To the reader: each result here is what a machine-learned model estimates the named functional would give, not a calculation or measurement. Some random noise has been added.

The estimated HSE06 defect binding energy (pair and separate parts all uncharged, positive means bound) for the Ca_C substitutional defect and a substitutional Sr atom side by side in diamond is about 4.2 eV.
Estimated r2SCAN segregation energy for the Ta interstitial at the plane of contact between WSi2 (MoSi2 type) and SiGe(001) (remark: an idealized interface): -2.7 eV.
Note on amorphous HfO2 on Si3Ge(001) with S on the Si sublattice at the interface (remark: an idealized interface; a learned potential made the glass): segregation energy (best interface site versus semiconductor bulk, negative values favour pile-up) with estimated r2SCAN is -1.17 eV.
Property: best-site segregation energy; system: an interface between VIr and Si(001) containing Mg occupying one Si site (remark: an idealized interface); estimated r2SCAN value: -3.6 eV.
